| crystal | space group | system | functional | remark | trap level Et − Ev (-/0) [eV] |
|---|---|---|---|---|---|
| Mg2SnGeN4 | Pmn21 | Co on Ge's site | ML-r²SCAN with HSE06 band edges | further charges may be stable | 1.86 |